Estimated by a model fitted to DFT

compound, space group, system, theory, remark, result
α-Al2O3, -, interstitial Li next to an O interstitial, ML-HSE06, -, binding energy of the pair in charge state -1 1.45 eV
monoclinic Ga2O3, -, silver on the gallium site paired with the oxygen vacancy, ML-estimated HSE06, shallow levels aren't counted, "0/-2 level, VBM-referenced 3.55 eV"
C, Fd-3m, substitutional I on the C sublattice beside a Br atom occupying a C site, surrogate HSE06, shallow levels aren't counted, transition level above valence band (-1/-2) 5.16 eV
4H-SiC, -, Mg on the Si sublattice as a nearest neighbour of the Si_C substitutional defect, estimated HSE06, -, binding energy (positive if they attract) (Mg_Si(-2) + Si_C(0) → Mg_Si–Si_C(-2)) -0.3 eV
monoclinic HfO2, -, sodium at a hafnium site paired with a Mn_i interstitial, ML-predicted HSE06, -, neutral-state association energy 7.29 eV
C-type Sc2O3, -, Nb on Sc's site next to Zr on Sc's site, estimated HSE06, -, binding energy (positive if they attract) (Fermi level at the conduction band's bottom) 0.29 eV
wurtzite AlN, -, B on the Al sublattice adjacent to substitutional Br on the N site, surrogate HSE06, shallow levels aren't counted, "+2/0 level, VBM-referenced 4.23 eV"
wurtzite GaN, -, "extra, interstitial cobalt atom beside a Cd_Ga substitution", ML-HSE06, -, binding energy evaluated at the conduction band's bottom 0.75 eV
rutile SnO2, -, K atom at an interstitial site beside a Mg_Sn substitution, ML-estimated HSE06, -, binding energy (positive if they attract) (Mg_Sn(-2) + K_i(+1) → Mg_Sn–K_i(-1)) 1.35 eV
tetragonal ZrO2, -, interstitial Be [+2], estimated HSE06, -, energy barrier for diffusion (excluding formation) 0.93 eV
α-quartz SiO2, -, 1NN complex of the Zn_Si substitutional defect with the Ag_Si substitutional defect, ML-predicted HSE06, -, fixed-charge binding energy (q = -3) -0.59 eV
ZnSe, -, "Ge_i(+2), zinc-blende", ML-HSE06, -, migration barrier 0.87 eV